Estimated by a model fitted to DFT

| Crystal | Theory | Ideal work of separation [J/m²] |
|---|---|---|
| MoO₂(100) [P4₂/mnm]/Pm(0001) [P6₃/mmc] | surrogate r2SCAN+rVV10 | 3.2 |
| Fm-3m Rh(100) on Pbcn V2C(110) | surrogate r2SCAN+rVV10 | 6 |